Surrogate-model predictions for known or invented materials

When bixbyite gallium oxide(110) is calculated with ML-r²SCAN, the surface energy is 1.24 J/m2.
When TaCr3B4 in Pmm2 is calculated with ML-r²SCAN, the energy of formation is -0.50 eV/atom.
We ran ML-r²SCAN on Bi3O6Rh(001) in P2/m (from the bulk band edges) and found that its ionization energy is 4.08 eV.
We ran ML-r²SCAN on AuNi5(30-31) in P6/mmm and found that its work function is 4.73 eV.
We ran ML-r2SCAN+rVV10 on Sc8MgP3Cu4 in R-3m and found that its energy of formation is -0.72 eV/atom.
We ran ML-r²SCAN on F2Pd9In in I4mm and found that its plasma frequency is 2.94 eV.
When a SrSnxGe1−xO3 (x = 0.75)/NaSbO3 heterostructure grown on PrScO3(001) is calculated with an ML model of a dielectric-dependent hybrid + spin-orbit coupling (remark: this method failed a lab check), the electron barrier from the first layer into the second is -1.20 eV.
We ran ML-r2SCAN+rVV10 on Hf6Mn3PSe24Ti2 in R3m and found that its predicted band gap is 0.00 eV.